Machine-learning estimates for real and hypothetical materials (not calculations).

According to ML-r2SCAN+rVV10, CaMgF4 (Cmc21) (remark: without LO-TO splitting) has a highest zone-center phonon frequency of 551 cm⁻¹. At the ML-r2SCAN+rVV10 level, a neutral missing tellurium atom in Ca₄Zn₂As₂Te₃ (P3̄m1) (Te-rich chemical potentials) shows a formation energy of 4.3 eV.